Estimated by a model fitted to DFT

[ML-predicted HSE06] 2H-MoS2 (P63/mmc), Mn on Mo's site next to O on S's site: binding energy with the Fermi level at the valence band's top = -0.02 eV